Approximate values: calculated results with some random noise added.

This section concerns Cr hopping between interstitial positions in polar orthorhombic hafnium(IV) oxide (Pca2$_1$, No. 29, q=0, unpaired electrons: 2) (remark: If the spin changes on the way, to 4 unpaired electrons, the barrier in r2SCAN could be as low as 1.75 eV; If the spin changes on the way, to 4 unpaired electrons, the barrier in HSE06 could be as low as 1.60 eV), whose migration barrier height along [0 0 1] in approximate r2SCAN is 1.95 eV.
With approximate HSE06, the three-dimensional migration energy for Mg hopping between interstitial positions in bixbyite diindium trioxide (Ia$\bar{3}$, No. 206, q=+2) is 1.18 eV.
The approximate r2SCAN prediction for the migration barrier in the (0 0 1) plane of Ge hopping between interstitial positions in hexagonal lanthanum sesquioxide (P$\bar{3}$m1, No. 164, q=0) (remark: The lowest form's or the saddle's largest moves, in the smaller cell and then in HSE06, add up to over 0.8 Å, so HSE06's value is less sure) is about 1.41 eV.
Note on vacancy-mediated Mn diffusion on the Ti sublattice in rock-salt titanium(III) nitride (Fm$\bar{3}$m, No. 225): three-dimensional migration energy with approximate r2SCAN is about 2.9 eV.
In the approximate HSE06 description of vacancy-mediated Sn diffusion on the Al sublattice in zinc-blende aluminium arsenide (F$\bar{4}$3m, No. 216, q=-2), the three-dimensional migration energy is about 2.14 eV.
When Co migration by the interstitial mechanism in YF3 (Pnma, orthorhombic, charge +3) (remark: At the highest saddle the closed shell isn't the lowest electronic state; If the spin changes on the way, to 4 unpaired electrons, the barrier in r2SCAN could be as low as 2.11 eV; If the spin changes on the way, to 4 unpaired electrons, the barrier in HSE06 could be as low as 1.87 eV; If the spin changes on the way, to 2 unpaired electrons, the barrier in r2SCAN in the smaller cell could be as low as 2.62 eV) is treated with approximate HSE06, the migration barrier height along [0 1 0] is about 2.44 eV.
The short answer is that the approximate HSE06 migration barrier in the (1 0 0) plane for Si hopping between interstitial positions in monoclinic zirconium(IV) oxide (P2$_1$/c, No. 14, q=+4) is about 2.37 eV.
Property: three-dimensional migration energy; system: Pt hopping between interstitial positions in bixbyite scandium sesquioxide (Ia$\bar{3}$, No. 206, q=0); approximate HSE06 value: 1.03 eV.
For the migration barrier in the (0 0 1) plane of Sn hopping between interstitial positions in wurtzite zinc monoxide (P6$_3$mc, No. 186, q=+2), approximate r2SCAN yields about 0.92 eV.
The approximate HSE06 functional places the three-dimensional migration energy for Zn hopping between interstitial positions in cuprite red copper oxide (Pn$\bar{3}$m, No. 224, q=0) at 0.89 eV.
For C migration by the interstitial mechanism in YF3 (Pnma, orthorhombic, charge +4), approximate HSE06 gives the migration barrier height along [0 1 0] as 1.46 eV.
Property: migration barrier in the (0 0 1) plane; system: Mn migration by the interstitial mechanism in WSe2 (P63/mmc, bulk 2H, charge +2, unpaired electrons: 5); approximate r2SCAN value: about 0.9 eV.
For Cr hopping between interstitial positions in tetragonal tin(II) oxide (P4/nmm, No. 129, q=0, unpaired electrons: 2) (remark: At the lowest form or the saddle a carrier is only weakly bound, and spreads over much of the supercell; If the spin changes on the way, to 4 unpaired electrons, the barrier in r2SCAN in the smaller cell could be as low as 1.52 eV), approximate r2SCAN gives the migration barrier in the (0 0 1) plane as 2.05 eV.
Note that the approximate r2SCAN migration barrier height along [1 $\bar{1}$ 0] for N hopping between interstitial positions in ordered ferroelectric hafnium zirconate (Pc, No. 7, q=+3) is about 1.1 eV.
The entry for vacancy-mediated Si diffusion on the Ta sublattice in WC-type tantalum(III) nitride (P$\bar{6}$m2, No. 187) records the approximate r2SCAN migration barrier in the (0 0 1) plane as about 4.04 eV.
With the approximate HSE06 functional, the three-dimensional migration energy for Pt migration by the interstitial mechanism in Al2O3 (R-3c, corundum, charge +2, unpaired electrons: 2) (remark: If the spin changes on the way, to 0 unpaired electrons, the barrier in r2SCAN could be as low as 1.50 eV; If the spin changes on the way, to 0 unpaired electrons, the barrier in HSE06 could be as low as 1.47 eV) works out to about 2.64 eV.
Within the approximate HSE06 approximation, the three-dimensional migration energy for Hf hopping between interstitial positions in zinc-blende gallium monophosphide (F$\bar{4}$3m, No. 216, q=0, unpaired electrons: 2) takes the value about 1.48 eV.
Note on vacancy-mediated Ca diffusion on the Zn sublattice in zinc-blende ZnSe (F$\bar{4}$3m, No. 216, q=-2) (remark: The r2SCAN search in 128 sites also met a path whose top is at only about 1.3 eV): three-dimensional migration energy with approximate HSE06 is about 1.53 eV.
